According to ML-r2SCAN with HSE06's shift, glassy Si30.1Ca5.7O61N3.2 (remark: a learned potential made the glass; this method failed a lab check) has a refractive index n at λ = 633 nm of 1.547.
According to ML-r2SCAN with HSE06's shift, amorphous Sc34Hf28Cu27Al11 oxide (remark: a learned potential made the glass; this method failed a lab check) has a refractive index n at λ = 633 nm of 2.062.
According to ML-r2SCAN with HSE06's shift, amorphous Si88Y12 oxynitride with 6% N (remark: a learned potential made the glass; this method failed a lab check) has a refractive index n at λ = 633 nm of 1.566.
At the ML-r2SCAN with HSE06's shift level, glassy Li-doped Nb2O5 (4 cation % Li) (remark: a learned potential made the glass; this method failed a lab check) shows a refractive index n at λ = 633 nm of 2.134.
According to ML-r2SCAN with HSE06's shift, glassy (Si0.84Zr0.16)O2 (remark: a learned potential made the glass; this method failed a lab check) has a refractive index n at λ = 633 nm of 1.553.
According to ML-r2SCAN with HSE06's shift, glassy Sn-Si-P-O (cation ratio Sn:Si:P = 44:35:21) (remark: a learned potential made the glass; this method failed a lab check) has a refractive index n at λ = 633 nm of 1.711.
At the ML-r2SCAN with HSE06's shift level, glassy Ge/Ti-doped Ta2O5 (13 cation % Ge and 9 cation % Ti) (remark: a learned potential made the glass; this method failed a lab check) shows a refractive index n at λ = 633 nm of 2.072.
According to ML-r2SCAN with HSE06's shift, glassy B21.1Al16.5Si3.7O48.1N10.6 (remark: a learned potential made the glass; this method failed a lab check) has a refractive index n at λ = 633 nm of 1.636.
According to ML-r2SCAN with HSE06's shift, glassy titanium-niobium-nitrogen-hydrogen (38 at.% Ti, 7 at.% Nb, 33 at.% N and 22 at.% H, ρ = 2.419 g/cm³) (remark: a learned potential made the glass; this method failed a lab check) has a refractive index n at λ = 633 nm of 2.66.
According to ML-r2SCAN with HSE06's shift, glassy (Zr0.48Hf0.27Te0.25)O2 (remark: a learned potential made the glass; this method failed a lab check) has a refractive index n at λ = 633 nm of 2.130.
According to ML-r2SCAN with HSE06's shift, glassy Hf-Al-Si-O (cation ratio Hf:Al:Si = 40:33:27) (remark: a learned potential made the glass; this method failed a lab check) has a refractive index n at λ = 633 nm of 1.802.
According to ML-r2SCAN with HSE06's shift, amorphous Si48Zn32Al20 oxide (remark: a learned potential made the glass; this method failed a lab check) has a refractive index n at λ = 633 nm of 1.615.